Formula	Theory	Remark	Valence band offset ΔEv (positive if lower in the second layer) [eV]
Al0.1875Ga0.8125As/GaAs0.125P0.875 on GaAs(001)	ML-HSE06 with spin–orbit coupling	this method failed a lab check	0.13